Output of a DFT surrogate for possibly hypothetical materials (not first-principles results):

At the ML-r2SCAN level, V_Zr× in ZrNiPt (Cmcm, #63) (zirconium-rich environment) shows a defect formation energy of 3.9 eV.
According to ML-r2SCAN, Ga2Cs3Sr (Cmmm) has an estimated band gap of 0.0 eV.
At the ML-r2SCAN level, TiNbGa2 (P4/mmm) shows a bulk modulus of 143 GPa.
At the ML model of a dielectric-dependent hybrid+SOC level, the interface of SrTiO₃ with AgNbO₃, coherently strained to (001)-oriented La₀.₅Y₀.₅ScO₃ (remark: this method failed a lab check) shows an electron barrier from the first layer into the second of -0.6 eV.